1. CeMoO4Cl [P2_1/c, No. 14]: ML-r²SCAN+U average electron effective mass 5.4 m_0
2. Ba4Ca6Fe2Co2O17 [C2/c, No. 15]: ML-r²SCAN+U average electron effective mass 14.4 m_0
3. Hf3Zr2Sn5O15 [R-3m, No. 166]: ML-r²SCAN+rVV10 average electron effective mass 0.66 m_0
4. InNb3O8 [P-1]: ML-r2SCAN meta-GGA average electron effective mass 2.12 m_0